Approximate values: calculated results with some random noise added.

If you need the upper limit of the migration energy for three-dimensional diffusion for migration of the Li interstitial in α-quartz GeO₂ (singly positive), approximate DFT (r2SCAN) gives 0.95 eV.
For monolayer MoSe₂ in contact with graphite (remark: this method failed a lab check: a barrier's change between two contacts, against spectra), the p-type Schottky barrier expected from approximate r2SCAN+rVV10 with HSE06 band edges is about 1.10 eV.
With approximate DFT (r2SCAN), the unrelaxed work of adhesion for a crystalline Mo₃TiC₄ gate on amorphous Al₂O₃, interfacial oxygen 4.5 nm⁻² (remark: a learned potential made the glass) is about 1.37 J/m2.
The approximate r2SCAN+rVV10 functional places the interfacial cleavage energy for Cu(001) on a Si-terminated CoSi(111) (FeSi type) substrate at about 3.4 J/m2.
